These calculated values have been blurred a little, so none is exact

At the approximate r²SCAN level, V_O-mediated C_O diffusion in monoclinic hafnium oxide (q = 0) shows a migration barrier E_m in the [0 1 0] direction of 2.69 eV.